Surrogate-model predictions

- SiC (space group F-43m), -1 state of N interstitial, 3C: ML-r2SCAN activation energy for migration 2.2 eV